Estimated by a model fitted to DFT

estimated r²SCAN+rVV10 run on Immm CsS(101) on P42/mnm ZnF2(100) finished: work of separation = 0.38 J/m²
estimated r²SCAN+rVV10 run on CuTe(001)/Ba3SnO(100) interface finished: work of separation = 1.35 J/m²
estimated r²SCAN+rVV10 run on ZrAl3(101)/NdHg(110) interface finished: work of separation = 2.17 J/m²
estimated r²SCAN+rVV10 run on ErMg(111)/HoTl(111) interface finished: work of separation = 2.65 J/m²
estimated r²SCAN+rVV10 run on P21/c MoO2(10-1) on P63/mmc Cd(10-10) finished: work of separation = 0.8 J/m²
estimated r²SCAN+rVV10 run on Pt(111)/SrCuAs(0001) interface (remark: this method failed a lab check: work of separation) finished: work of separation = 1.72 J/m²
estimated r²SCAN+rVV10 run on A15 W(100)/TaC(100) interface finished: work of separation = 3.93 J/m²
estimated r²SCAN+rVV10 run on Nb5Se4(110)/Pr2O2Te(101) interface (remark: this method failed a lab check: work of separation) finished: work of separation = 0.76 J/m²
estimated r²SCAN+rVV10 run on ZrTe2(0001)/Ni3S2(01-12) interface finished: work of separation = 1.07 J/m²
estimated r²SCAN+rVV10 run on TiH2(101)/SiC(111)A [F-43m] interface (remark: this method failed a lab check: work of separation) finished: work of separation = 3.07 J/m²
estimated r²SCAN+rVV10 run on BaZnF4(010)/Bi2Te3(0001) interface finished: work of separation = 0.2 J/m²
estimated r²SCAN+rVV10 run on Pr(0001)/cubic LaAlO3(110) interface (remark: this method failed a lab check: work of separation) finished: work of separation = 1.47 J/m²